Estimates for ideal, clean interfaces

Compound & Functional & Remark & Work of separation (WoS) [J/m²] \\
\hline
ScS(100) on an AlInAs$_2$(001) [zincblende (100)] substrate & surrogate r²SCAN+rVV10 & this method failed a lab check: work of separation & 0.8 \\
HoS(100) on a Ti$_3$InN(100) substrate & surrogate r²SCAN+rVV10 & - & 1.9 \\
P4/mmm CuAu(101) on R-3c Ti2O3(11-20) & surrogate r²SCAN+rVV10 & - & 1.9 \\
cubic HfO$_2$(111) on a SiC$_2$N$_4$(111) substrate & surrogate r²SCAN+rVV10 & - & 1.3 \\